compound	symmetry	system	theory	remark	result
KHoZnTe3	Cmcm, No. 63	Ce on the Ho site (Ce_Ho)	ML-HSE06	further charges may be stable; 4f levels left out	(+1/0) defect level above the top of the valence band 0.26 eV
amorphous Hf70Si24La6 oxide	-	-	ML-r²SCAN	a learned potential made the glass	static relative permittivity εr 14.7
CsBiO(SO4)	P-1, No. 2	-	ML-r²SCAN	-	predicted band gap 4.35 eV
RbHf2N3	I4/mmm	Hf on N's site	ML-HSE06	further charges may be stable	(+1/0) defect level above the top of the valence band 2.12 eV
KNa3Ag2P2	Pc, No. 7	-	ML-r²SCAN	-	effective mass of electrons 0.31 m₀
cubic Na (110) on cubic SrTiO3 (110)	-	-	ML-r²SCAN+rVV10	this method failed a lab check	interfacial work of separation 1.01 J/m2
Ca-terminated CaSnO3 (010) with a Cu3Au (111) overlayer	-	-	ML-r²SCAN+rVV10 with HSE06 band edges	-	n-type barrier height 0.89 eV
R-3 CaSnO3(10-14) on R-3m KLuS2(10-14)	-	-	ML-r²SCAN+rVV10 with HSE06 band edges	-	band offset VBM(CaSnO3) − VBM(KLuS2) -2.18 eV